{"formula": "Li8RhO6", "sg": "No. 148", "case": "(11-20) surface plane", "xc": "ML-DFT-r2SCAN", "surface formation energy [J/m^2]": 0.9}